{"formula": "Rb₂PrNdS₄", "sg": "R-3m, No. 166", "case": "substitutional P on the S site (P_S), at the allowed chemical potentials that minimize its formation energy", "xc": "ML-r²SCAN+rVV10 with HSE06 band edges", "remark": "further charges may be stable", "formation energy (E_F = E_g/2) [eV]": 1.42}
{"formula": "RbAuO", "sg": "I4/mmm, No. 139", "case": "substitutional Er on the Au site (Er_Au), at the allowed chemical potentials that minimize its formation energy", "xc": "ML-r²SCAN with HSE06 band edges", "remark": "further charges may be stable", "formation energy (E_F = E_g/2) [eV]": 5.39}
{"formula": "C₂₀H₂₂N₂NiO₁₀S₂", "sg": "P-1, No. 2", "case": "substitutional Nb on the N site (Nb_N), at the allowed chemical potentials that minimize its formation energy", "xc": "ML-r²SCAN+rVV10 with HSE06 band edges", "remark": "further charges may be stable", "formation energy (E_F = E_g/2) [eV]": 5.23}
{"formula": "WOS", "sg": "P-3m1", "case": "O on S's site, in the growth that favours it most", "xc": "ML-r²SCAN+rVV10 with HSE06 band edges", "remark": "further charges may be stable", "formation energy (E_F = E_g/2) [eV]": 0.67}
{"formula": "GeC", "sg": "P6₃mc, No. 186", "case": "substitutional Si on the Ge site (Si_Ge)", "xc": "an ML model of the study of a defect (r²SCAN, against HSE06's band edges)", "remark": "further charges may be stable", "mid-gap defect formation energy in the most favourable chemical-potential limit [eV]": 0.02}
{"formula": "TlLaSeS", "sg": "R3m, No. 160", "case": "S-on-La antisite defect (S_La), at the allowed chemical potentials that minimize its formation energy", "xc": "ML-r²SCAN+rVV10 with HSE06 band edges", "remark": "further charges may be stable", "formation energy (E_F = E_g/2) [eV]": 1.24}
{"formula": "K₂PdS₂", "sg": "Immm, No. 71", "case": "H interstitial (Hᵢ)", "xc": "an ML model of the study of a defect (r²SCAN+rVV10, against HSE06's band edges)", "remark": "further charges may be stable", "mid-gap defect formation energy in the most favourable chemical-potential limit [eV]": 1.57}
{"formula": "CsSn₂I₅", "sg": "Cmmm, No. 65", "case": "I-on-Sn antisite defect (I_Sn), at the allowed chemical potentials that minimize its formation energy", "xc": "ML-r²SCAN+rVV10 with HSE06 band edges", "remark": "further charges may be stable", "formation energy (E_F = E_g/2) [eV]": 0.80}
{"formula": "BiAl(BO3)2", "sg": "R-3c", "case": "B on Bi's site, in the growth that favours it most", "xc": "ML-r²SCAN with HSE06 band edges", "remark": "further charges may be stable", "formation energy (E_F = E_g/2) [eV]": 3.00}
{"formula": "HgBeSe₂", "sg": "Pna2₁, No. 33", "case": "substitutional F on the Se site (F_Se), at the allowed chemical potentials that minimize its formation energy", "xc": "ML-r²SCAN with HSE06 band edges", "remark": "further charges may be stable", "formation energy (E_F = E_g/2) [eV]": 1.47}
{"formula": "FeSi4P4", "sg": "P1", "case": "P vacancy, in the growth that favours it most", "xc": "ML-r²SCAN with HSE06 band edges", "remark": "further charges may be stable", "formation energy (E_F = E_g/2) [eV]": 2.62}
{"formula": "Sr6TiO8", "sg": "Fm-3m", "case": "Li on Sr's site, in the growth that favours it most", "xc": "ML-r²SCAN with HSE06 band edges", "remark": "further charges may be stable", "formation energy (E_F = E_g/2) [eV]": 0.03}
{"formula": "ZnSiAs₂", "sg": "I-42d, No. 122", "case": "H interstitial (Hᵢ)", "xc": "an ML model of the study of a defect (r²SCAN, against HSE06's band edges)", "remark": "further charges may be stable", "mid-gap defect formation energy in the most favourable chemical-potential limit [eV]": 1.87}
{"formula": "BaAuScSe₃", "sg": "P2₁/m, No. 11", "case": "Ba-on-Sc antisite defect (Ba_Sc), at the allowed chemical potentials that minimize its formation energy", "xc": "ML-r²SCAN with HSE06 band edges", "remark": "further charges may be stable", "formation energy (E_F = E_g/2) [eV]": 1.54}
{"formula": "InP", "sg": "F-43m, No. 216", "case": "substitutional C on the P site (C_P)", "xc": "an ML model of the study of a defect (r²SCAN+rVV10, against HSE06's band edges)", "remark": "further charges may be stable", "mid-gap defect formation energy in the most favourable chemical-potential limit [eV]": 2.41}
{"formula": "LaSe2", "sg": "P21/c", "case": "S on Se's site, in the growth that favours it most", "xc": "ML-r²SCAN+rVV10 with HSE06 band edges", "remark": "further charges may be stable", "formation energy (E_F = E_g/2) [eV]": 0.03}
{"formula": "ZrSnS3", "sg": "Pnma", "case": "Al on Zr's site, in the growth that favours it most", "xc": "ML-r²SCAN+rVV10 with HSE06 band edges", "remark": "further charges may be stable", "formation energy (E_F = E_g/2) [eV]": 0.63}
{"formula": "ordered Ge₀.₅Si₀.₅S₂", "sg": "I-4, No. 82", "case": "substitutional Sb on the Ge site (Sb_Ge)", "xc": "an ML model of the study of a defect (r²SCAN, against HSE06's band edges)", "remark": "further charges may be stable", "mid-gap defect formation energy in the most favourable chemical-potential limit [eV]": 1.15}
{"formula": "Mg₄TeSe₂S", "sg": "I-42m, No. 121", "case": "vacant Se site (Va_Se), at the allowed chemical potentials that minimize its formation energy", "xc": "ML-r²SCAN+rVV10 with HSE06 band edges", "remark": "further charges may be stable", "formation energy (E_F = E_g/2) [eV]": 1.53}
{"formula": "VSe₅", "sg": "P-1, No. 2", "case": "substitutional N on the Se site (N_Se), at the allowed chemical potentials that minimize its formation energy", "xc": "ML-r²SCAN with HSE06 band edges", "remark": "further charges may be stable", "formation energy (E_F = E_g/2) [eV]": 2.98}
{"formula": "AlNbO4", "sg": "C2/c", "case": "interstitial Au, in the growth that favours it most", "xc": "ML-r²SCAN with HSE06 band edges", "remark": "further charges may be stable", "formation energy (E_F = E_g/2) [eV]": 4.31}
{"formula": "Ca₇V₃N₉", "sg": "P2₁/m, No. 11", "case": "Ca-on-N antisite defect (Ca_N), at the allowed chemical potentials that minimize its formation energy", "xc": "ML-r²SCAN with HSE06 band edges", "remark": "further charges may be stable", "formation energy (E_F = E_g/2) [eV]": 3.30}
{"formula": "CsTeSe₃", "sg": "P2₁/c, No. 14", "case": "H interstitial (Hᵢ), at the allowed chemical potentials that minimize its formation energy", "xc": "ML-r²SCAN+rVV10 with HSE06 band edges", "remark": "further charges may be stable", "formation energy (E_F = E_g/2) [eV]": 1.10}
{"formula": "RbCu₂VS₄", "sg": "Ama2, No. 40", "case": "substitutional F on the S site (F_S), at the allowed chemical potentials that minimize its formation energy", "xc": "ML-r²SCAN with HSE06 band edges", "remark": "further charges may be stable", "formation energy (E_F = E_g/2) [eV]": 1.08}